# Values estimated by a neural network (not calculations)

* Cs3LiCd2Br8 in P-3m1: ML-r2SCAN+U+rVV10 estimated band gap 3.66 eV